Estimated by a model fitted to DFT

We ran ML-predicted HSE on an Al–Zn defect pair (AlGe–ZnGe) in zinc-blende Si₀.₅Ge₀.₅ in F4̄3m (alloy in an ordered configuration) and found that its binding energy for neutral pair from neutral constituents (energy released on pairing) is 0.01 eV.